Within ML-r²SCAN+rVV10, a Fe(110) contact to monolayer SnSe is found to have a unrelaxed work of separation of 3.10 J/m². Within ML-r²SCAN+rVV10, monolayer α-In2Se3 (tetrahedral In down) on Ag(100) is found to have a unrelaxed work of separation of 0.56 J/m². Within ML-r²SCAN+rVV10, a ZrSiS contact to monolayer SnS₂ is found to have a unrelaxed work of separation of 0.24 J/m². Within ML-r²SCAN+rVV10, monolayer Bi2Te3 on TaC(100) is found to have a unrelaxed work of separation of 0.67 J/m². a Pd(100) contact to monolayer GaTe was studied in ML-r²SCAN+rVV10, where its unrelaxed work of separation equals 1.57 J/m². Within ML-r²SCAN+rVV10, a TiN(100) contact to monolayer MoS₂ is found to have a unrelaxed work of separation of 0.78 J/m². Within ML-r²SCAN+rVV10, monolayer GaS on Fe(100) is found to have a unrelaxed work of separation of 1.95 J/m². Within ML-r²SCAN+rVV10, a Ca₂N contact to monolayer SnO is found to have a unrelaxed work of separation of 1.30 J/m². an Y(0001) contact to monolayer GaS was studied in ML-r²SCAN+rVV10, where its unrelaxed work of separation equals 5.50 J/m². Within ML-r²SCAN+rVV10, monolayer PtS2 on Ga(010) is found to have a unrelaxed work of separation of 0.90 J/m². Within ML-r²SCAN+rVV10, an Al(111) contact to monolayer PtSe₂ is found to have a unrelaxed work of separation of 0.68 J/m². Within ML-r²SCAN+rVV10, monolayer BiOI on VTe2 is found to have a unrelaxed work of separation of 0.23 J/m². a Sn(101) contact to monolayer BiOI was studied in ML-r²SCAN+rVV10, where its unrelaxed work of separation equals 0.27 J/m². Within ML-r²SCAN+rVV10, a NbN(100) contact to monolayer WS₂ is found to have a unrelaxed work of separation of 1.01 J/m². a Cu(111) contact to monolayer SnS was studied in ML-r²SCAN+rVV10, where its unrelaxed work of separation equals 1.05 J/m². Within ML-r²SCAN+rVV10, monolayer SnS2 on HfN(100) is found to have a unrelaxed work of separation of 3.77 J/m². Within ML-r²SCAN+rVV10, monolayer WSe2 on NbSe2 is found to have a unrelaxed work of separation of 0.32 J/m². a Rh(110) contact to monolayer BiOBr was studied in ML-r²SCAN+rVV10, where its unrelaxed work of separation equals 0.84 J/m². Within ML-r²SCAN+rVV10, a Pt(111) contact to monolayer MoSi₂N₄ is found to have a unrelaxed work of separation of 0.55 J/m². monolayer InSe on Rh(111) was studied in ML-r²SCAN+rVV10, where its unrelaxed work of separation equals 1.19 J/m². monolayer MoSSe (Se side down) on Tl(0001) was studied in ML-r²SCAN+rVV10, where its unrelaxed work of separation equals 0.46 J/m². Within ML-r²SCAN+rVV10, an Ir(100) contact to monolayer GaS is found to have a unrelaxed work of separation of 1.44 J/m². Within ML-r²SCAN+rVV10, a CoSi₂(110) contact to monolayer MoSSe (S side down) is found to have a unrelaxed work of separation of 0.80 J/m². Within ML-r²SCAN+rVV10, monolayer MoSSe (S side down) on Y(0001) is found to have a unrelaxed work of separation of 2.52 J/m².